Estimates for ideal, clean interfaces

Within ML-estimated r²SCAN+rVV10, a film of As2Se3(010) on PbS(100) is found to have a work of separation (WoS) of 0.33 J/m^2.

Within ML-estimated r²SCAN+rVV10, P63/mmc Ti2GaC(0001) on R-3m Ge4As2Te7(0001) (remark: this method failed a lab check: work of separation) is found to have a work of separation (WoS) of 2.59 J/m^2.

a film of HfB2(10-11) on V3B2(100) was studied in ML-estimated r²SCAN+rVV10, where its work of separation (WoS) equals 4.64 J/m^2.

Within ML-estimated r²SCAN+rVV10, a film of Ti5Si3(0001) on Nb3Ge(111) is found to have a work of separation (WoS) of 4.46 J/m^2.